Machine-learning estimates, not calculations

Task: estimate the estimated r2SCAN+rVV10 result for cubic LaMg<sub>2</sub>(100)/tetragonal dimolybdenum nitride (001).
Answer: work of separation 2.68 J/m²

Q: What does estimated r2SCAN+rVV10 give for orthorhombic zirconium digermanide (010)/trigonal platinum diselenide (0001)?
A: The work of separation is 1.36 J/m².

Q: What does estimated r2SCAN+rVV10 give for chromium(110) in contact with titanium carbide (001) (remark: this method has passed no lab check, and failed one on pairs that react)?
A: The work of separation is 3.48 J/m².

Task: estimate the estimated r2SCAN+rVV10 result for hexagonal holmium(0001)/cubic lanthanum(100).
Answer: work of separation 1.97 J/m²

Q: What does estimated r2SCAN+rVV10 give for Pd(111) on Ta2Si(112) (CuAl2 structure) (remark: this method has passed no lab check, and failed one on pairs that react)?
A: The work of separation is 4.54 J/m².

Task: estimate the estimated r2SCAN+rVV10 result for hexagonal scandium monotelluride (10-11)/cubic lithium(110).
Answer: work of separation 1.12 J/m²

Task: estimate the estimated r2SCAN+rVV10 result for orthorhombic lanthanum borate (101)/4H silicon carbide (11-20).
Answer: work of separation 1.09 J/m²

Task: estimate the estimated r2SCAN+rVV10 result for cubic platinum(100)/rhombohedral bismuth(0001).
Answer: work of separation 2.5 J/m²

Q: What does estimated r2SCAN+rVV10 give for cubic ZrW<sub>2</sub>(111)/cubic HfMo<sub>2</sub>(111)?
A: The work of separation is 7.07 J/m².

Task: estimate the estimated r2SCAN+rVV10 result for tetragonal TiAlN<sub>2</sub>(001) [rock salt (100)]/hexagonal molybdenum mononitride (10-10).
Answer: work of separation 3.63 J/m²

Q: What does estimated r2SCAN+rVV10 give for orthorhombic yttrium monosilicide (010)/hexagonal pentatitanium trisilicide (10-10)?
A: The work of separation is 2.74 J/m².

Q: What does estimated r2SCAN+rVV10 give for titanium nitride (001) in contact with lithium gallate (010) (remark: this method failed a lab check: a work of adhesion's change between two substrates)?
A: The work of separation is 1.32 J/m².

Task: estimate the estimated r2SCAN+rVV10 result for tetragonal tin(101)/rhombohedral magnesium cyanamide (11-20) (remark: this method failed a lab check: work of separation).
Answer: work of separation 0.4 J/m²

Task: estimate the estimated r2SCAN+rVV10 result for Pm-3m PdCu3(100) on P63/mmc Ti3AlC2(0001).
Answer: work of separation 4.64 J/m²

Q: What does estimated r2SCAN+rVV10 give for hexagonal molybdenum phosphide (0001)/orthorhombic lanthanum gallate (110) (remark: this method failed a lab check: work of separation)?
A: The work of separation is 1.9 J/m².

Task: estimate the estimated r2SCAN+rVV10 result for scandium(0001) in contact with lanthanum scandate (100) (remark: this method failed a lab check: a work of adhesion's change between two substrates).
Answer: work of separation 2.18 J/m²